Crystal & Space group & Case & Method & Remark & Result \\
\hline
Sr2BeSiTe4 & I-42m & Be on Si's site, in the growth that favours it most & ML-r2SCAN+rVV10 with HSE06 band edges & further charges may be stable & formation energy (E_F = E_g/2) 0.21 eV \\
AgCdGaSe3 & Cm & interstitial H & ML-DFT-HSE06 & further charges may be stable & (+1/0) thermodynamic transition level above the valence band edge 0.85 eV \\